Rough figures, taken from calculations and perturbed at random

Formula; Symmetry; System; Method; Remark; Result
4H-SiC; -; vacant C site beside Sc substituting for Si; approximate HSE06; -; neutral complex dissociation energy 3.3 eV
o-HfO2; Pca21; V_Hf defect immediately neighbouring the O vacancy; approximate HSE06; "v_Hf–v_O(-4) may not be converged; v_Hf(-4) may not be converged; v_Hf can rearrange into a lower defect"; stabilization energy of the pair in v_Hf(-4) + v_O(0) → v_Hf–v_O(-4) 0.18 eV
low quartz (SiO2); -; nearest-neighbor pair of a Zr_Si substitution and Hf at a Si site; approximate HSE06; -; stabilization energy of the pair in Hf_Si(0) + Zr_Si(0) → Hf_Si–Zr_Si(0) -0.28 eV
HfZrO4; Pc; single Ta atom replacing Hf paired with Si on the Hf sublattice at nearest-neighbour distance, an ordered alloy; approximate HSE06; "some electrons of Si_Hf–Ta_Hf(-2) may be the host's own; some electrons of Si_Hf–Ta_Hf(-4) may be the host's own; Si_Hf–Ta_Hf(-4) may not be converged"; transition level for -2/-4 relative to the VBM 6.17 eV